These calculated values have been blurred a little, so none is exact

[approximate HSE06] InGaZnO4 (space group P2/m), interstitial H next to interstitial O, an ordered alloy: complex binding energy ((Hᵢ-Oᵢ)¹⁺ from Hᵢ¹⁺ + Oᵢ⁰, positive if bound) = -0.06 eV
[approximate HSE06] wurtzite gallium mononitride, C-Cd pair (C_N–Cd_Ga) (remark: C_N–Cd_Ga(+4) may not be converged; the host may rearrange around C_N(+3)): complex binding energy ((C_N-Cd_Ga)⁴⁺ from C_N³⁺ + Cd_Ga¹⁺, positive if bound) = 4.42 eV
[approximate HSE06] polar orthorhombic hafnium(IV) oxide (space group Pca2₁), C-Ta pair (C_O–Ta_Hf) (remark: some electrons of C_O–Ta_Hf(-5) may be the host's own; C_O–Ta_Hf(-5) may not be converged; some electrons of Ta_Hf(-3) may be the host's own): complex binding energy ((C_O-Ta_Hf)⁵⁻ from C_O²⁻ + Ta_Hf³⁻, positive if bound) = -0.26 eV
[approximate HSE06] 4H-carborundum (space group P6₃mc), F-O pair (Fᵢ–Oᵢ): complex binding energy (neutral pair from neutral constituents, positive if bound) = 1.59 eV
[approximate HSE06] hafnium(IV) silicate (HfSiO₄) (space group I4₁/amd), Y-vacancy pair (Y_Hf–V_O): complex binding energy (Fermi level at the valence band maximum, positive if bound) = 0.92 eV
[approximate HSE06] rhombohedral perovskite lanthanum aluminium oxide, N-N pair (N_O–N_O): complex binding energy ((N_O-N_O)¹⁺ from N_O⁰ + N_O¹⁺, positive if bound) = 2.48 eV
[approximate HSE06] h-boron nitride, Al-C pair (Al_B–C_N): complex binding energy (neutral pair from neutral constituents, positive if bound) = -0.4 eV
[approximate HSE06] diamond-cubic germanium, Sn-O pair (Sn_Ge–Oᵢ): complex binding energy ((Sn_Ge-Oᵢ)⁰ from Sn_Ge⁰ + Oᵢ⁰, positive if bound) = 0.11 eV
[approximate HSE06] carbon (C) (space group Fd-3m), Si-Sn pair (Si_C–Sn_C): complex binding energy ((Si_C-Sn_C)¹⁺ from Si_C⁰ + Sn_C⁰ + h⁺, positive if bound) = -1.71 eV
[approximate HSE06] hafnium zirconate (HfZrO₄) (space group Pc), Al-H pair (Al_Zr–Hᵢ), atomically ordered alloy: complex binding energy ((Al_Zr-Hᵢ)²⁻ from Al_Zr¹⁻ + Hᵢ¹⁻, positive if bound) = 0.04 eV
[approximate HSE06] cubic gallium monophosphide, O-O pair (O_P–O_P) (remark: the host may rearrange around O_P–O_P(0)): complex binding energy ((O_P-O_P)⁰ from O_P⁰ + O_P⁰, positive if bound) = 1.9 eV
[approximate HSE06] α-quartz SiO2 (space group P3221), C on Si's site next to interstitial Li (remark: C_Si–Li_i can rearrange into a lower defect): complex binding energy ((C_Si-Liᵢ)¹⁺ from C_Si⁰ + Liᵢ¹⁺, positive if bound) = 0.05 eV
[approximate HSE06] theta-aluminum(III) oxide (space group C2/m), Mg-Mg pair (Mg_Al–Mg_Al): complex binding energy ((Mg_Al-Mg_Al)¹⁺ from Mg_Al⁰ + Mg_Al¹⁺, positive if bound) = 0.25 eV
[approximate HSE06] wurtzite zinc monoxide (space group P6₃mc), Cu-Sn pair (Cu_Zn–Sn_Zn): complex binding energy ((Cu_Zn-Sn_Zn)¹⁺ from Cu_Zn⁰ + Sn_Zn¹⁺, positive if bound) = 0.86 eV
[approximate HSE06] β-Ga2O3 (space group C2/m), Hf on Ga's site next to a vacancy of Ga (remark: Hf_Ga–v_Ga can rearrange into a lower defect; v_Ga can rearrange into a lower defect): complex binding energy ((Hf_Ga-V_Ga)²⁻ from Hf_Ga¹⁺ + V_Ga³⁻, positive if bound) = 1.42 eV
[approximate HSE06] diamond cubic elemental silicon (space group Fd-3m), Ga-C pair (Ga_Si–Cᵢ) (remark: the host may rearrange around Ga_Si–C_i(+1)): complex binding energy (Fermi level at the valence band maximum, positive if bound) = 1.09 eV